Estimates, from a fitted model

# ML-estimated Young modulus [GPa]; ML-estimated thermal conductivity [W/(m K)]; ML-estimated Debye characteristic temperature [K]; ML-estimated volume per atom [Å³]; ML-estimated formation enthalpy [eV per atom]
Ba0.92Ni4Sb8.8Sn3.2 = 109, 13.6, 263, 23, -0.33
FZn12 = 95, 46.8, 304, 15.1, -0.28
Ce3In0.98Ga0.02O0.87 = 92, 7.2, 218, 26, -1.41
AlH14Hf4O = 104, 14.7, 378, 8.0, -0.54
Si0.39Ge0.61 = 137, 59, 439, 22, -0.04
Bi2H4S5 = 31.5, 1.06, 194, 18.7, -0.22
AgFeP2Se7 = 36.0, 1.50, 186, 24, -0.24
PV2 = 285, 19.5, 570, 12.8, -0.80
SrTe3 = 45.0, 2.01, 179, 33, -0.95
NPt2V4 = 263, 4.87, 383, 12.7, -0.69
ErPd0.0501Si1.6199 = 151, 11.9, 393, 18.9, -0.70
Mn3CoC0.0148N0.7252 = 223, 10.4, 452, 11.4, -0.24
As4Yb3 = 87, 2.50, 223, 23, -1.16
B13Ca3CoN3 = 276, 13.1, 854, 9.4, -0.68
P21/c Ag2S0.96Se0.04 = 27.4, 0.327, 147, 19.2, -0.11
AlB2Mo5 = 358, 23.2, 502, 12.8, -0.37
C4NTaTi4 = 494, 32.7, 765, 10.4, -1.12
B2Fe2Mg = 230, 18.5, 609, 10.0, -0.28
Mn2O4Yb = 143, 3.57, 410, 11.9, -2.62
Au5Pb8 (No. 217) = 44.7, 18.9, 121, 25, -0.07
P42/mnm Ge3Co = 167, 15.6, 394, 15.8, -0.11
V2RuO7 = 84, 3.88, 379, 13.7, -1.97
Nb2.8Mn0.2 = 96, 30.4, 275, 17.7, -0.02
Sr4.9Ba0.1Zr4O13 = 208, 3.01, 537, 14.3, -3.62